ML-r2SCAN+rVV10 predicts that Tl2CdSiTe4 (space group R3m) (at T = 300 K) has a thermal-conductivity-weighted median phonon lifetime of 3.5 ps.
ML-r²SCAN predicts that thiospinel Sc2MnS4 (at T = 300 K) has a thermal-conductivity-weighted median phonon lifetime of 33 ps.
ML-r²SCAN predicts that BaCa2Ge3O9 (space group I212121) (at 300 K) has a thermal-conductivity-weighted median phonon lifetime of 7 ps.
ML-r2SCAN+rVV10 gives HgSrTe2 (space group P-4m2) (at T = 300 K) a thermal-conductivity-weighted median phonon lifetime of 3.2 ps.
ML-r²SCAN predicts that AgCoSeS (space group Cc) (at 300 K) has a thermal-conductivity-weighted median phonon lifetime of 8 ps.
ML-r2SCAN+rVV10 predicts that Ba2TiSe4 (space group Pnma) (at T = 300 K) has a thermal-conductivity-weighted median phonon lifetime of 2.4 ps.
ML-r²SCAN gives BaAuCF (space group Cmme) (at T = 300 K) a thermal-conductivity-weighted median phonon lifetime of 8 ps.
ML-r2SCAN+rVV10 gives Cs4La3TbS8 (space group R-3m) (at T = 300 K) a thermal-conductivity-weighted median phonon lifetime of 14 ps.
ML-r²SCAN predicts that ZnB2O4 (space group C2/c) (at T = 300 K) has a thermal-conductivity-weighted median phonon lifetime of 3.3 ps.
ML-r2SCAN+rVV10 predicts that AlGa3SbP3 (space group Cm) (at T = 300 K) has a thermal-conductivity-weighted median phonon lifetime of 115 ps.
ML-r2SCAN+rVV10 predicts that MgCdSe2 (space group P3m1) (at T = 300 K) has a thermal-conductivity-weighted median phonon lifetime of 32 ps.
ML-r²SCAN gives Sr3Si2O7 (space group P21/c) (at 300 K) a thermal-conductivity-weighted median phonon lifetime of 6 ps.
ML-r²SCAN predicts that TaBeF2 (space group R-3m) (at T = 300 K) has a thermal-conductivity-weighted median phonon lifetime of 16 ps.
ML-r²SCAN predicts that HfWO5 (space group I4mm) (at T = 300 K) has a thermal-conductivity-weighted median phonon lifetime of 5 ps.
ML-r²SCAN gives BaMg2N2 (space group I4/mcm) (at T = 300 K) a thermal-conductivity-weighted median phonon lifetime of 3.8 ps.
ML-r2SCAN+rVV10 gives Ba2CaIn2As4 (space group C2/m) (at T = 300 K) a thermal-conductivity-weighted median phonon lifetime of 11 ps.
ML-r2SCAN+rVV10 gives AgMn2InTe4 (space group I-42m) (at T = 300 K) a thermal-conductivity-weighted median phonon lifetime of 49 ps.
ML-r2SCAN+U gives Ni2PdGeO6 (space group R3) (at T = 300 K) a thermal-conductivity-weighted median phonon lifetime of 22 ps.
ML-r²SCAN gives PbV4O12 (space group C2) (at 300 K) a thermal-conductivity-weighted median phonon lifetime of 1.0 ps.
ML-r²SCAN gives In4Te3 (space group Pnnm) (at T = 300 K) a thermal-conductivity-weighted median phonon lifetime of 17 ps.
ML-r2SCAN+rVV10 gives BaYAgS3 (space group Cmcm) (at 300 K) a thermal-conductivity-weighted median phonon lifetime of 9 ps.
ML-r²SCAN predicts that Ba2TiO4 (space group I4/mmm) (at T = 300 K) has a thermal-conductivity-weighted median phonon lifetime of 8 ps.
ML-r²SCAN predicts that Na5Ti3Si2B5O20 (space group P3m1) (at T = 300 K) has a thermal-conductivity-weighted median phonon lifetime of 3.5 ps.
ML-r2SCAN+rVV10 predicts that Al4PAs3 (space group P-43m) (at 300 K) has a thermal-conductivity-weighted median phonon lifetime of 115 ps.
ML-r2SCAN+rVV10 gives Rb2P3Cu2As2S10 (space group C2/m) (at 300 K) a thermal-conductivity-weighted median phonon lifetime of 6 ps.
ML-r2SCAN+U gives BaSr2InO5 (space group P1) (at T = 300 K) a thermal-conductivity-weighted median phonon lifetime of 7 ps.
ML-r2SCAN+rVV10 predicts that HgZnSe2 (space group Cm) (at T = 300 K) has a thermal-conductivity-weighted median phonon lifetime of 4.0 ps.
ML-r2SCAN+rVV10 gives TlBiO2 (space group C2/c) (at 300 K) a thermal-conductivity-weighted median phonon lifetime of 11 ps.
ML-r2SCAN+rVV10 predicts that Y2SnTe4 (space group R-3m) (at T = 300 K) has a thermal-conductivity-weighted median phonon lifetime of 13 ps.
ML-r²SCAN predicts that NaBrO4·H2O (space group C2/c) (at T = 300 K) has a thermal-conductivity-weighted median phonon lifetime of 3.0 ps.
ML-r2SCAN+U predicts that NaNiIrF6 (space group P-31c) (at T = 300 K) has a thermal-conductivity-weighted median phonon lifetime of 9 ps.
ML-r2SCAN+rVV10 predicts that Al7Te10 (space group R32) (at T = 300 K) has a thermal-conductivity-weighted median phonon lifetime of 53 ps.